Machine-learning estimates for materials that may not exist.

RbFeS2O8 (C2/m), O vacancy by ML-r2SCAN with HSE06 band edges (remark: further charges may be stable) → (+/0) thermodynamic transition level above the valence band edge 1.56 eV
ScIn3 contact on ZnO(000-1) by ML-r2SCAN with HSE06 band edges (remark: this method failed a lab check) → φBn 0.12 eV
HfTeSn2 (P4/mmm) by ML-DFT (r2SCAN) → bulk modulus K 72 GPa
CuCsSe2 (Cmc2_1) by ML-r2SCAN+U → bulk modulus K 18.1 GPa
Ba3YIn2O4 (P4/nmm), (102) surface by ML-RPBE → nitrogen adsorption energy calculated with the RPBE functional 0.18 eV
amorphous Al46Ir31Si23 oxynitride with 43% N by ML-DFT (r2SCAN) (remark: a learned potential made the glass) → static relative permittivity 11.6
Au6RhPt (P4/nbm) by ML-DFT (r2SCAN) → elastic shear modulus 28.6 GPa
CdMgGe2As4 (I-4), As monovacancy by ML-r2SCAN+rVV10 with HSE06 band edges (remark: further charges may be stable) → (0/−) thermodynamic transition level above the valence band edge 0.41 eV
BeO(10−10) (wurtzite type)/W(110) interface by ML-r2SCAN+rVV10 (remark: this method failed a lab check) → work of separation W_sep 1.09 J/m^2
barium diselenide (C2/c), Ba monovacancy, under the most favorable growth conditions for the defect by ML-r2SCAN+rVV10 with HSE06 band edges (remark: further charges may be stable) → formation energy for EF in the middle of the band gap 1.87 eV
a-In0.54Si0.34Ga0.12O1.67 by ML-DFT (r2SCAN) (remark: a learned potential made the glass) → static relative permittivity 10.8
Cu3Co2Fe3(104) surface (P4/mmm) by ML-DFT (r2SCAN) → work function 4.85 eV